Machine-learning estimates (not simulated directly)

Calculations on a nitrogen dopant on an oxygen site in scheelite-type yttrium orthophosphate with ML-HSE06 (remark: further charges may be stable) yield a (0/-1) charge transition level above the VBM of 2.8 eV. Calculations on P63/mmc Zr(10-11) on Pnma YAlO3(100) with ML-r²SCAN+rVV10 (remark: this method failed a lab check) yield an interfacial work of separation of 2.2 J/m².